Estimates, from a fitted model

# ML-estimated formation enthalpy [eV/at.]; ML-estimated atomic volume [Å³]; ML-estimated incompressibility [GPa]
Br3CaCl2CsSn, -1.83 35.0 14.3
CrPd2, -0.11 14.37 166
Sm0.94Y0.06S, -2.27 22.9 64
Yb2S17, -0.57 24.8 15.1
AlCs3H6, -0.33 21.7 13.6
Cl6STl2, -0.68 26.8 20.2
AlCr3, -0.15 12.56 145
Ge2MnS4, -0.61 20.8 35.6
BaO8P2Zr, -3.18 14.56 58
Zn0.86Ca0.14O, -1.99 12.64 123
SrLi2F6, -2.90 11.83 47.0
H2Pd, -0.03 7.39 123
Cs2BeF4, -3.32 19.83 22.4
O3SiSn (R-3c), -2.39 14.66 28.5
BaZnSi2Se2O10, -2.23 13.99 58
Fe2Se3, -0.35 18.20 34.4
SmCo3.9Si8.1, -0.50 13.68 158
Co3Sn2F13, -2.48 13.37 28.1
PtRb4S3, -1.13 31.6 22.6
Ag2BO3 (P2_1/m), -1.17 12.38 68
WAl0.59Cu1.41, -0.06 13.53 200
Mn2Na, 0.13 18.73 46.0
KSe4Tc, -0.62 28.2 17.3
V0.83Te0.17O2, -2.25 12.21 81
Fe2NiTe4, -0.21 21.0 51
CuNi2Pb, 0.00 13.82 125
Sr4GdInSn2O11, -2.80 14.28 135
Cs2KLuBr6, -2.18 38.5 15.3
Re2O (P63/mmc), -0.49 12.27 336
F6GdKSr, -4.05 15.24 58
BaO13S6 (R-3), -1.49 16.11 14.8
F2Hf, -3.06 12.95 101